Values estimated by a neural network for materials that may not exist (not calculations).

Ca1 Er2 Se4 [P2/m]; ML-r2SCAN+rVV10; ΔEf -2.2 eV atom⁻¹
Hf1 S6 Sc2 Y1 [R3]; ML-r2SCAN; ΔEf -2.1 eV atom⁻¹
In3GaPa12N24 [Cm]; ML-r2SCAN; ΔEf -1.5 eV atom⁻¹
Fe8 Sc1 Ti7 [Pm-3m]; ML-r2SCAN; ΔEf -0.2 eV atom⁻¹
Ba1 Ge2 Ru1 S3 Te1 Th3 [P4/mmm]; ML-r2SCAN+rVV10; ΔEf -1.6 eV atom⁻¹
Br1 Cl2 Cu2 O5 Tl4 Y1 [P2₁]; ML-r2SCAN; ΔEf -1.4 eV atom⁻¹
Al5 Fe6 Si6 [Pmm2]; ML-r2SCAN+rVV10; ΔEf -0.3 eV atom⁻¹
ordered In₂Te₀.₅Se₂.₅ [P2₁/c]; ML-r2SCAN+rVV10; ΔEf -0.6 eV atom⁻¹
In1 La3 Ru1 [Pm-3m]; ML-r2SCAN; ΔEf -0.4 eV atom⁻¹
Co2 Rh1 Sc4 [R-3m]; ML-r2SCAN; ΔEf -0.4 eV atom⁻¹
aluminum metaborate (AlB₃O₆) [P2/m]; ML-r2SCAN; ΔEf -2.7 eV atom⁻¹
Ga3 Rh12 Si7 Sr5 [Pm]; ML-r2SCAN; ΔEf -0.9 eV atom⁻¹
As5 Ga3 In1 Sn1 [C2/m]; ML-r2SCAN+rVV10; ΔEf -0.3 eV atom⁻¹
Cu1 Fe7 Ni10 Zn4 [R-3]; ML-r2SCAN; ΔEf -0.1 eV atom⁻¹
Ba1 Br1 S1 [P2₁/c]; ML-r2SCAN; ΔEf -2.1 eV atom⁻¹
Sr2PbSb3 [Pnma]; ML-r2SCAN+rVV10; ΔEf -0.8 eV atom⁻¹